Neural-network predictions for real and hypothetical materials:

When C2 Cu1 La1 (Cc) is calculated with ML-r2SCAN, the Poisson ratio is 0.293. When Co6 Ga12 Sm2 Zn1 (Amm2) is calculated with ML-r2SCAN, the Poisson ratio is 0.266. We ran ML-r2SCAN on BaZnAl (C2/m) and found that its Poisson ratio is 0.279. When C$_{2}$H$_{3}$SN$_{4}$ (P2$_{1}$/c) is calculated with ML-r2SCAN+rVV10, the Poisson ratio is 0.281.